Machine-learning estimates, not calculations

estimated r2SCAN+rVV10 predicts that tetragonal iron palladium (101) grown on perovskite lanthanum rhodate (110) (remark: this method failed a lab check: work of separation) has a work of separation of 2.15 J/m².
estimated r2SCAN+rVV10 gives NiAl(110) on Si2N2O(110) (sinoite structure) (remark: this method failed its lab check) a work of separation of 1.65 J/m².
estimated r2SCAN+rVV10 predicts that tetragonal diiron boride (101) grown on bcc radium(100) has a work of separation of 1.58 J/m².
estimated r2SCAN+rVV10 predicts that hexagonal cadmium(10-10) grown on orthorhombic iridium monosilicide (011) has a work of separation of 2.04 J/m².
estimated r2SCAN+rVV10 predicts that tetragonal dihafnium silicide (001) grown on tetragonal potassium uranate (001) (remark: this method failed a lab check: work of separation) has a work of separation of 1.38 J/m².
estimated r2SCAN+rVV10 gives NaCl-type ThGe(100) grown on hexagonal zinc(0001) a work of separation of 1.49 J/m².
estimated r2SCAN+rVV10 predicts that I4/mmm ZrH2(112) on P4/mbm V3B2(110) has a work of separation of 3.28 J/m².
estimated r2SCAN+rVV10 gives rhombohedral HgIn(01-12) grown on hexagonal aluminum diboride (0001) a work of separation of 1.36 J/m².
estimated r2SCAN+rVV10 gives lithium gallate (010) (β-NaFeO2 structure) covered by lanthanum(111) (remark: this method failed a lab check: a work of adhesion's change between two substrates) a work of separation of 2.28 J/m².
estimated r2SCAN+rVV10 gives hexagonal nickel nitride (0001) grown on cubic SrPd2(111) a work of separation of 2.48 J/m².
estimated r2SCAN+rVV10 gives Im-3m Li(111) on P-6m2 TaN(11-20) a work of separation of 2.64 J/m².
estimated r2SCAN+rVV10 predicts that Im-3m W(110) on Pm-3m NdHg(110) has a work of separation of 3 J/m².